Estimates, from a fitted model

Columns: ML-estimated fundamental gap [electronvolts]; ML-estimated ΔH_f [eV/atom]; ML-estimated thermal conductivity [W/m·K]; ML-estimated optical dielectric constant
CuBNO, 2.2 -1.04 9.5 5.8
BiI0.56Br0.44, 0.14 -0.40 0.61 9.4
FeH5NCl5, 3.3 -0.81 1.23 2.93
NdPV4O14, 2.7 -2.64 2.02 3.84
MgSiSb2, 1.4 -0.15 10.3 10.4
Hg2.63Tb0.045Dy0.135O4, 2.0 -0.46 1.22 6.0
Cd3AsSe4I (#186), 2.1 -0.48 0.54 6.9
SnGe2Se6, 2.0 -0.37 1.48 6.8
Si0.4Ge0.6O2, 6.3 -2.42 8.7 2.67
Cu(GaO2)2, 2.7 -1.85 6.2 4.00
ZrSbAsS2O3, 2.4 -1.65 1.77 6.3
CsYSe2, 3.2 -2.01 1.79 5.01
PdBr4, 1.1 -0.26 1.69 7.0
Au8TiO6, 1.5 -0.53 1.71 8.0
Eu2Cu2SnSeS4, 1.5 -1.24 1.18 7.6
K2Sn2Se5 (#33), 1.9 -0.82 0.77 5.4
MgCu2Ca0.95Ba0.05Te4, 0.65 -0.75 1.01 10.2
LaYS3, 2.3 -2.42 1.55 6.7
Hg4SeBr6, 2.6 -0.55 0.334 4.88
ErFeO2.92S0.08, 1.8 -2.84 3.31 4.64
Cs1.98Rb0.02PtSe8, 1.5 -0.55 0.66 7.0
Ba1.6723Yb0.0517I2.447Cl, 5.3 -2.37 0.76 3.65
Co1.96Zn0.04O, 1.5 -0.72 8.9 8.0
Ga0.97In0.03As, 1.4 -0.40 19.7 11.0